Surrogate-model predictions for real and hypothetical materials (not simulated directly):

We ran ML-r2SCAN+rVV10 with HSE06 band edges on Cd(10-10)/1L-GaTe (remark: this method failed a lab check) and found that its electron barrier is 0.53 eV.
When Ba4SnBr4 [No. 12] is calculated with ML-HSE06, the predicted band gap is 0.64 eV.
When Bi(0001) on top of KTaO3(110) is calculated with ML-r2SCAN+rVV10 (remark: this method failed a lab check), the work of separation is 0.30 J/m².
When neodymium sulfide iodide [No. 14] (at 300 K) is calculated with ML-r2SCAN+rVV10, the isotopically pure lattice thermal conductivity is 1.37 W/(m K).